Machine-learning estimates, not calculations

* Pnma IrGe(001) on P-6m2 WC(10-10): surrogate r2SCAN+rVV10 work of separation 3.12 J/m²